At the ML-DFT (r2SCAN) level, YMnFeC<sub>2</sub> [I-4m2, tetragonal] shows a predicted band gap of 0.0 eV.

According to ML-DFT (r2SCAN), DyMn2 [Cmcm] has a shear modulus of 43 GPa.

According to ML-r²SCAN+U, CV2O6 [C2/m] has an energy of formation of -2.0 eV per atom.

According to ML-DFT (r2SCAN), CsRbGa2As2O7 [Imm2] has a hole mass of 5 m_e.

According to ML-r²SCAN with HSE06 band edges, Zr<sub>Y</sub> in Y<sub>2</sub>O<sub>3</sub> [Pnma, orthorhombic] (remark: further charges may be stable) has a transition level above valence band (0/-1) of 4.4 eV.

At the ML-r²SCAN+U level, the (111) surface of CaFe3O5 [Cmcm] shows a surface energy of 1.1 J/m².

According to ML-hybrid DFT (HSE06), C4H14ClErO9 [C2/c] (remark: 4f levels left out) has a predicted band gap of 7.0 eV.

According to ML-hybrid DFT (HSE06), Si<sub>14</sub>H<sub>10</sub>F<sub>2</sub>Zr<sub>2</sub>O<sub>2</sub> [P2<sub>1</sub>/c, monoclinic] has a predicted band gap of 2.0 eV.

According to ML-hybrid DFT (HSE06), Ba6P5 [C2/m] has a predicted band gap of 0.4 eV.

According to ML-DFT (r2SCAN), the (100) surface plane of OsSe<sub>2</sub> [Pnnm, orthorhombic] (from the bulk band edges) has an ionization potential of 5.3 eV.

At the ML-DFT (r2SCAN) level, Ac<sub>4</sub>Ir<sub>2</sub>Cl [R-3m, rhombohedral] shows a plasma frequency of 2.4 eV.

At the ML-r²SCAN with HSE06 band edges level, BaSi<sub>6</sub> on an AlGaN<sub>2</sub> (0001) substrate (remark: this method failed a lab check) shows an electron barrier of 0.5 eV.

At the ML-DFT (r2SCAN) level, Ti<sub>3</sub>Te<sub>2</sub>Pd<sub>9</sub>O<sub>30</sub> [Pmn2<sub>1</sub>, orthorhombic] shows a shear modulus of 85 GPa.

According to ML-DFT (r2SCAN), Li<sub>7</sub>Mn<sub>14</sub>Ga<sub>12</sub>Pd<sub>14</sub>Au<sub>7</sub> [Pmmm, orthorhombic] has a predicted band gap of 0.0 eV.

At the ML-r²SCAN+rVV10 level, a bilayer of YBr<sub>3</sub> (remark: this method failed a lab check) shows a work of separation of 0.16 J/m².

At the ML-DFT (r2SCAN) level, VIrB [Cmcm, orthorhombic] shows a plasma frequency of 4.8 eV.

At the ML-DFT (r2SCAN) level, Y<sub>3</sub>Zr in contact with a-Al<sub>2</sub>O<sub>3</sub> (remark: a learned potential made the glass; this method failed a lab check) shows an effective work function of 3.4 eV.

According to ML-DFT (r2SCAN), the (110) surface plane of HfBeAlGe [Pmmm, orthorhombic] has a work function of 4.2 eV.

At the ML-DFT (r2SCAN) level, one gallium and one silver atom with their lattice sites swapped in YScAgGa [F-43m, cubic] (charge: 0) shows an energy to exchange two nearby atoms of 0.1 eV.

At the ML-HSE06 with spin–orbit coupling level, the Cd<sub>0.125</sub>Mg<sub>0.875</sub>Se/MgS heterojunction, strained to Hg<sub>0.5</sub>Mg<sub>0.5</sub>S (110) (remark: this method failed a lab check) shows an electron barrier from the first layer into the second of 0.3 eV.

At the ML-r²SCAN with HSE06 band edges level, V<sub>F</sub> in CaZnF<sub>4</sub> [Cmc2<sub>1</sub>, orthorhombic] (optimal growth conditions for forming the defect) (remark: further charges may be stable) shows a formation energy with Fermi level in mid gap of -0.1 eV.

According to ML-r²SCAN+U, BaSrV<sub>6</sub>O<sub>16</sub> [C2/m, monoclinic] has a hole mass of 10 m_e.

According to ML-r²SCAN+rVV10, Ba4Mg2ZnMo3S10 [Cc] has a mean lattice thermal conductivity with one isotope of each element at 300 K by the Boltzmann equation in r2SCAN of 1.0 W/(m K).

According to ML-r²SCAN+rVV10, K (110) deposited on Ca-terminated CaZrO<sub>3</sub> (010) (orthorhombic perovskite type) (remark: this method failed a lab check) has a work of separation of 0.4 J/m².

At the ML-r²SCAN+rVV10 level, SiCaON glass (38.8 at.% Si, 2.9 at.% Ca, 14 at.% O and 44.3 at.% N) (remark: a learned potential made the glass) shows a density of 2.9 g/cm³.

At the ML-DFT (r2SCAN) level, the (01-18) surface of Tm4TeGa2 [R3m] shows a surface energy of 1.1 J/m².

According to ML-r²SCAN+rVV10, the (130) surface plane of Ga<sub>2</sub>Se<sub>3</sub> [Cmc2<sub>1</sub>, orthorhombic] has an ionization potential of 6.1 eV.

According to ML-DFT (r2SCAN), the (110) surface of Ca4Pt [P4/nbm] has a work function of 2.7 eV.

According to ML-DFT (r2SCAN), the (011) surface plane of Na<sub>3</sub>AgS<sub>2</sub> [Ibam, orthorhombic] has an ionization potential of 3.9 eV.

At the ML-r²SCAN with HSE06 band edges level, Al on Be's site in BeGeAsP [Cc] (remark: further charges may be stable) shows a transition level above valence band (+1/0) of 1.4 eV.

At the ML-r²SCAN with HSE06 band edges level, Cl<sub>O</sub> in AlHO [Cmmm, orthorhombic] (optimal growth conditions for forming the defect) (remark: further charges may be stable) shows a formation energy with Fermi level in mid gap of 2.5 eV.

According to ML-r²SCAN+rVV10, a bilayer of MoZnTeO<sub>6</sub> (remark: this method failed a lab check) has a work of separation of 0.54 J/m².